Estimated by a model fitted to DFT

Cr(110) on top of YF3(001) (β-YF3 structure); ML-r2SCAN+rVV10 (remark: this method failed a lab check: a work of adhesion's change between two substrates); work of separation (WoS) 0.94 J m⁻²
hexagonal YGa2(0001)/rhombohedral KNdTe2(0001) interface; ML-r2SCAN+rVV10 (remark: this method failed a lab check: work of separation); work of interfacial separation 0.49 J m⁻²
Ti(0001) on top of MoSi2(001) (molybdenum disilicide structure); ML-r2SCAN+rVV10 (remark: this method has passed no lab check, and failed one on pairs that react); work of separation (WoS) 4.63 J m⁻²
cubic Rb2Te(110)/tetragonal CuInSe2(110) interface; ML-r2SCAN+rVV10; work of interfacial separation 0.59 J m⁻²
hexagonal TaB2(10-11)/fluorite-type RaF2(111) interface; ML-r2SCAN+rVV10 (remark: this method failed a lab check: work of separation); work of interfacial separation 1.08 J m⁻²
hexagonal Nb5N6(10-12)/fcc Cu(110) interface; ML-r2SCAN+rVV10; work of interfacial separation 2.5 J m⁻²
hexagonal NbSi2(10-11)/hexagonal MnTe(10-10) interface; ML-r2SCAN+rVV10 (remark: this method failed a lab check: work of separation); work of interfacial separation 1.27 J m⁻²
Ru(0001) on top of YSi(010) (CrB structure); ML-r2SCAN+rVV10 (remark: this method has passed no lab check, and failed one on pairs that react); work of separation (WoS) 3.01 J m⁻²
cubic Co2MnSi(110)/cubic Ta3Al2C(110) interface; ML-r2SCAN+rVV10; work of interfacial separation 3.83 J m⁻²
orthorhombic Ta3N5(001)/trigonal Pr2O2S(0001) interface; ML-r2SCAN+rVV10; work of interfacial separation 1.68 J m⁻²
Pm-3m BaSnO3(100) on F-43m GaP(110); ML-r2SCAN+rVV10; work of interfacial separation 1.23 J m⁻²
tetragonal CoSn2(100)/orthorhombic Cu2GeTe3(101) interface; ML-r2SCAN+rVV10; work of interfacial separation 0.92 J m⁻²